Estimated by a model fitted to DFT

According to estimated HSE06, As in interstitial configuration in charge state +3 in ZnS (zinc-blende) has a rate-limiting migration barrier of 1.24 eV.
At the ML-estimated HSE06 level, an Y_Ga substitution beside C in place of one N atom in wurtzite GaN shows a binding energy with the Fermi level at the conduction band's bottom of -0.43 eV.
According to ML-predicted HSE06, a complex of Mg in place of one Ga atom and a Sb atom occupying a Ga site in beta-Ga2O3 has a binding energy in the neutral charge state of 2.99 eV.
According to estimated r2SCAN, the -2 state of interstitial S atoms in bixbyite Sc2O3 has a rate-limiting migration barrier of 1.85 eV.